Machine-learning estimates, not calculations

monoclinic ZrO2 [P21/c], N_O substitutional defect with an interstitial C atom as its nearest neighbour / surrogate HSE06 / binding energy associated with N_O(+3) + C_i(+4) → N_O–C_i(+7): -1.23 eV
zinc-blende GaSb, B_Ga-Zn_Ga complex / ML-estimated HSE06 / binding energy (positive if they attract) (B_Ga(0) + Zn_Ga(-1) → B_Ga–Zn_Ga(-1)): 0.01 eV